Note: every value here is a machine-learned estimate of the named method's result; none was calculated or measured. Some random noise has been added.

System: Ga on the Si sublattice at the interface between LaSe and Si(111) (remark: an idealized interface); functional: ML-r2SCAN; interfacial segregation energy: -0.89 eV.
In ML-r2SCAN, the segregation energy associated with the Ge-on-Si substitution at the junction of CaSi and Si(110) (remark: an idealized interface) is about 0.1 eV.
Entry for an interstitial Au atom placed at the VGe2-on-Ge(110) interface (remark: an idealized interface): ML-r2SCAN segregation energy (energy change on moving the dopant from inside the semiconductor to its most stable interface site) = about -2.41 eV.
ML-r2SCAN predicts the interface segregation energy for the amorphous Ti0.8Zr0.2O2/Ge(001) interface with an interstitial Mn atom (remark: an idealized interface; a learned potential made the glass) to be about -1.4 eV.
ML-r2SCAN puts the bulk-to-interface segregation energy for an interstitial Ru atom at the junction of Au2Ga and Si(110) (remark: an idealized interface) at about -1.36 eV.
Based on ML-r2SCAN, the bulk-to-interface transfer energy (dopant energy at the best interface site minus that in the semiconductor) for Ga at a site normally held by Ge sitting between the GdSi film and the Ge(110) surface (remark: an idealized interface) is estimated at -0.6 eV.
The interface segregation energy obtained with ML-r2SCAN for an extra Mn atom between lattice sites at the boundary between Si(001) and a film of ZrVSi (remark: an idealized interface) is about -2.70 eV.
The ML-r2SCAN bulk-to-interface segregation energy for Ni at an interstitial site at the boundary between Ge(111) and a film of La (remark: an idealized interface) is -2.9 eV.
System: the Zn_Si substitutional defect at the plane of contact between ZrGe2 (C49) and SiGe(110) (remark: an idealized interface); functional: ML-r2SCAN; dopant segregation energy (positive if the dopant prefers the semiconductor interior to every interface site): about -0.7 eV.
ML-r2SCAN puts the interfacial dopant segregation energy for substitutional C on the Si site at the interface between ScZn12 and Si(111) (remark: an idealized interface) at -0.5 eV.
With ML-r2SCAN, the segregation energy (energy change on moving the dopant from inside the semiconductor to its most stable interface site) for an interstitial H atom in the interfacial region of Ru/Si(110) (remark: an idealized interface) is about -1.0 eV.
For the dopant segregation energy of Bi on a host lattice site located at the Si(110)/Mo3Si boundary (remark: an idealized interface), ML-r2SCAN yields -0.8 eV.
Our ML-r2SCAN estimate of the segregation energy (best interface site versus semiconductor bulk, negative values favour pile-up) for C occupying one Si site where SrGe meets Si(110) (remark: an idealized interface) is -0.7 eV.
System: an extra Au atom between lattice sites at an interface site in the Eu/SiGe(001) stack (remark: an idealized interface); functional: ML-r2SCAN; solute segregation energy (energy with the dopant at its preferred interface site less that with it in the semiconductor): -4.8 eV.
In ML-r2SCAN, the segregation energy per dopant atom associated with one Se atom in place of a host Si atom at the buried interface of Mo3Ge-covered SiGe(110) (remark: an idealized interface) is about -1.9 eV.
